Properties predicted by machine learning for possibly hypothetical materials (not calculations):

ML-r2SCAN+rVV10 with HSE06 band edges run on Ra2BiF (P21/c), Bi on F's site (remark: further charges may be stable) finished: transition level above valence band (+1/0) = 0.4 eV
ML-HSE06 hybrid DFT run on cubic cadmium selenide (CdSe) (F-43m), F_Se defect (remark: further charges may be stable) finished: transition level above valence band (+1/0) = 1.5 eV
ML-r2SCAN+rVV10 with HSE06 band edges run on Bi2Te3 (P-31m), interstitial Bi (remark: further charges may be stable) finished: transition level above valence band (+1/0) = 0.8 eV
ML-r2SCAN+rVV10 with HSE06 band edges run on Ag2CdSiTe4 (I-42m), In on Cd's site (remark: further charges may be stable) finished: transition level above valence band (+1/0) = 1.0 eV